A fitted model's guesses for known or invented materials

Within ML-r²SCAN with hybrid band edges, the interface between a-Zr₀.₉Ge₀.₁O₁.₉ and InP (remark: a learned potential made the glass; this method failed a lab check) is found to have an electron barrier of 2.14 eV.